Q: What does ML-r2SCAN give for the (0001) facet of Ag1 Bi2 O4 Rb1 in P-6m2?
A: The ΔE_H* (r2SCAN) is 0.05 eV.

Task: estimate the ML-RPBE result for the (131) facet of B3 Nb1 W1 in Cmcm.
Answer: adsorption energy of atomic chlorine at the GGA-RPBE level -1.15 eV

Task: estimate the ML model of the study of adsorption in HSE06 (starting from r²SCAN's structures) result for the (102) facet of Li1 Pd1 Se1 in Cmcm.
Answer: O adsorption energy (HSE06) 1.58 eV

Q: What does ML-RPBE give for the (001) facet of Hg2 In1 Li1 Te4 in I-42m?
A: The adsorption energy of atomic nitrogen at the GGA-RPBE level is 2.30 eV.

Q: What does an ML model of the study of adsorption in HSE06+D4 (starting from r²SCAN's structures) give for the (100) facet of Cr1 Gd1 S3 in Pnma?
A: The HSE06-D4 E_ad of H is -0.03 eV.

Task: estimate the ML-r2SCAN result for the (112) facet of Al1 La1 Pt1 in Pnma.
Answer: ΔE_H* (r2SCAN) -0.66 eV

Task: estimate the ML-r2SCAN result for the (115) facet of Mn4 Pd1 Sn15 in P4/mmm.
Answer: ΔE_ads(CH3) at the r²SCAN level 0.76 eV

Q: What does ML-r2SCAN give for the (11-20) surface of Zr6C5Sb2 in P-3m1?
A: The ΔE_ads(NH3) at the r²SCAN level is -1.37 eV.

Task: estimate the ML model of the study of adsorption in HSE06+D4 (starting from r²SCAN's structures) result for the (21-1) surface of CuTeSCl in P21/c.
Answer: NH3 adsorption energy (HSE06+D4) -0.87 eV

Q: What does ML-RPBE give for the (112) facet of Ag2 La1 Rh1 in I4/mmm?
A: The adsorption energy of atomic sulfur at the GGA-RPBE level is -1.83 eV.

Q: What does an ML model of the study of adsorption in HSE06+D4 (starting from r²SCAN+rVV10's structures) give for the (110) surface of RhSi in Pm-3m?
A: The CO adsorption energy (HSE06+D4) is -1.01 eV.

Task: estimate the ML-RPBE result for the (111) facet of Cu1 La1 in Pm-3m.
Answer: adsorption energy of atomic oxygen at the GGA-RPBE level -2.50 eV

Task: estimate the ML model of the study of adsorption in HSE06 (starting from r²SCAN's structures) result for the (201) facet of Ga8 Mg3 in C2/m.
Answer: COOH adsorption energy (HSE06) -0.80 eV

Q: What does ML-RPBE give for the (110) surface of FeAg2In in Fm-3m?
A: The adsorption energy of atomic nitrogen at the GGA-RPBE level is 0.19 eV.

Q: What does an ML model of the study of adsorption in HSE06 (starting from r²SCAN's structures) give for the (113) facet of Fe2 Mg1 Pt9 in P4/mmm?
A: The S adsorption energy (HSE06) is -1.83 eV.

Task: estimate the ML model of the study of adsorption in HSE06 (starting from r²SCAN+rVV10's structures) result for the (001) facet of As7 Ga8 Sb1 in Pmm2.
Answer: O adsorption energy (HSE06) 1.12 eV

Q: What does ML-RPBE give for the (20-1) facet of Pd5 Tc1 in C2/m?
A: The adsorption energy of atomic nitrogen at the GGA-RPBE level is -0.27 eV.

Q: What does ML-RPBE give for the (21-30) surface of BaAg3Te3 in P63/m?
A: The adsorption energy of atomic oxygen at the GGA-RPBE level is 1.49 eV.

Q: What does an ML model of the study of adsorption in HSE06 (starting from r²SCAN's structures) give for the (001) facet of Cr5 S8 Sn1 in P1?
A: The H adsorption energy (HSE06) is 0.11 eV.

Task: estimate the ML model of the study of adsorption in HSE06+D4 (starting from r²SCAN's structures) result for the (0001) facet of Co2 Pt5 in P-3m1.
Answer: HSE06-D4 E_ad of H -0.34 eV

Q: What does ML-RPBE give for the (11-2) facet of Ga11 Rh1 Sr1 in C2/m?
A: The adsorption energy of atomic carbon at the GGA-RPBE level is 3.22 eV.

Task: estimate the ML-r2SCAN result for the (110) facet of As1 Mn1 Ti2 in Fm-3m.
Answer: ΔE_O* (r2SCAN) -2.87 eV

Task: estimate the ML-RPBE result for the (113) facet of Ga9 Hf2 Mg1 in P4/mmm.
Answer: adsorption energy of atomic hydrogen at the GGA-RPBE level 0.06 eV

Task: estimate the ML-RPBE result for the (10-10) facet of C2 N2 Ta2 Zr3 in P-3m1.
Answer: adsorption energy of atomic nitrogen at the GGA-RPBE level -1.40 eV

Task: estimate the ML-RPBE result for the (100) facet of Fe2 O7 Sr2 in Fd-3m.
Answer: adsorption energy of atomic chlorine at the GGA-RPBE level -0.31 eV

Q: What does ML-RPBE give for the (111) facet of Ge1 Ta3 in Pm-3m?
A: The CO adsorption energy using the revised PBE functional of Hammer, Hansen and Nørskov is -2.16 eV.

Task: estimate the ML-BEEF-vdW, on RPBE's structures result for the (110) facet of O8 Sr3 V2 in Cmce.
Answer: E_ads(O) from BEEF-vdW 2.60 eV

Task: estimate the ML-RPBE result for the (010) facet of Nb4 P3 in Cmcm.
Answer: adsorption energy of atomic chlorine at the GGA-RPBE level -1.72 eV

Task: estimate the ML-r2SCAN result for the (10-10) facet of Li2 Ni1 Rb6 Se3 Te8 V2 in P3.
Answer: ΔE_ads(OH) at the r²SCAN level 0.11 eV

Q: What does an ML model of the study of adsorption in HSE06+D4 (starting from r²SCAN's structures) give for the (100) surface of Ba2Au5Ga in I4mm?
A: The OH adsorption energy (HSE06+D4) is -1.14 eV.

Task: estimate the ML model of the study of adsorption in HSE06+D4 (starting from r²SCAN's structures) result for the (010) facet of Mo1 Sc1 Si1 in Fdd2.
Answer: HSE06-D4 E_ad of H -1.19 eV

Task: estimate the ML model of the study of adsorption in HSE06 (starting from r²SCAN's structures) result for the (10-10) facet of Ag3 Ga6 Zn2 in R-3m.
Answer: CO adsorption energy (HSE06) -0.17 eV